Surrogate-model predictions

| compound | space group | system | theory | remark | result |
|---|---|---|---|---|---|
| 2H-MoS2 | P6_3/mmc, no. 194 | As atom occupying a Mo lattice site complexed with a Ga atom occupying a Mo lattice site | estimated HSE06 | shallow levels aren't counted | (0/-1) acceptor level below the conduction band 1.23 eV |
| alpha-Ge | - | substitutional As dopant complexed with the Cl interstitial | surrogate HSE06 | shallow levels aren't counted | (+1/0) donor level below the conduction band 0.42 eV |
| rutile SnO2 | - | Zn atom occupying a Sn lattice site complexed with the F interstitial | surrogate HSE06 | shallow levels aren't counted | (0/-1) acceptor level below the conduction band 1.92 eV |
| beta-Si3N4 | P63/m | Mg on Si's site next to Zr on Si's site | ML-estimated HSE06 | shallow levels aren't counted | (0/-1) acceptor level below the conduction band 4.86 eV |
| zincblende Si0.5Ge0.5 | F-43m, no. 216 | B atom occupying a Si lattice site complexed with a Pd atom occupying a Ge lattice site, an ordered alloy | estimated HSE06 | shallow levels aren't counted | (-1/-2) double acceptor level below the conduction band 0.08 eV |
| 4H-SiC | - | Zn atom occupying a C lattice site complexed with a Si vacancy | ML-estimated HSE06 | shallow levels aren't counted | (+1/0) donor level below the conduction band 2.56 eV |
| low quartz (SiO2) | - | Cd atom occupying a Si lattice site complexed with a Ga atom occupying a Si lattice site | ML-HSE06 | shallow levels aren't counted | (-1/-2) double acceptor level below the conduction band 4.85 eV |
| baddeleyite (ZrO2) | - | Li atom occupying a Zr lattice site complexed with a Sc atom occupying a Zr lattice site | ML-HSE06 | shallow levels aren't counted | (-1/-2) double acceptor level below the conduction band 3.79 eV |